# Neural-network predictions for possibly hypothetical materials

compound & theory & remark & predicted Tauc gap [eV] \\
\hline
amorphous Ni78Ge22 oxide & ML-r²SCAN with HSE06's shift & a learned potential made the glass; this method failed a lab check & 3.84 \\
a-Ge–Te–Se (43 at.% Ge, 24 at.% Te and 33 at.% Se) & ML-r²SCAN with HSE06's shift & a learned potential made the glass; this method failed a lab check & 0.69 \\
amorphous Hf45Mo36Al15Ti4 oxide & ML-r²SCAN with HSE06's shift & a learned potential made the glass; this method failed a lab check & 4.02 \\
amorphous Ag48Ni3Te49 & ML-r²SCAN with HSE06's shift & a learned potential made the glass; this method failed a lab check & 0.86 \\
amorphous Sb33Ge16S51 & ML-r²SCAN with HSE06's shift & a learned potential made the glass; this method failed a lab check & 1.10 \\
amorphous Co60Hf34Zr6 oxide & ML-r²SCAN with HSE06's shift & a learned potential made the glass; this method failed a lab check & 4.07 \\
amorphous Ta50Si27Te23 oxide & ML-r²SCAN with HSE06's shift & a learned potential made the glass; this method failed a lab check & 4.39 \\
amorphous Bi77Si16Hf7 oxide & ML-r²SCAN with HSE06's shift & a learned potential made the glass; this method failed a lab check & 3.39 \\
a-As–Sb–P–Te (4 at.% As, 34 at.% Sb, 10 at.% P and 52 at.% Te) & ML-r²SCAN with HSE06's shift & a learned potential made the glass; this method failed a lab check & 0.62 \\
a-Hf₀.₅₂Mg₀.₄₈Ox & ML-r²SCAN with HSE06's shift & a learned potential made the glass; this method failed a lab check & 5.56 \\
amorphous Si42Al38Y16B4 oxide & ML-r²SCAN with HSE06's shift & a learned potential made the glass; this method failed a lab check & 6.46 \\
amorphous silicon lanthanum aluminum oxynitride (Si₀.₈₇La₀.₀₉Al₀.₀₄O₀.₉₆₈N₀.₆₄₅) & ML-r²SCAN with HSE06's shift & a learned potential made the glass; this method failed a lab check & 5.17 \\